Estimates for ideal, clean interfaces

Pm-3m BaMoO3(100) on Fm-3m TbAs(100) / estimated r²SCAN+rVV10 / work of separation (WoS): 2.5 J/m²